Machine-learning estimates, not calculations

## polar orthorhombic HfO2, vacancy of O next to interstitial N
surrogate HSE06 results
charge-neutral pair binding energy: 2.85 eV

## α-quartz SiO2, complex of the K interstitial and Ba at a site normally held by Si at nearest-neighbour separation
estimated HSE06 results
remark: shallow levels aren't counted
transition level above valence band (+1/0): 1.91 eV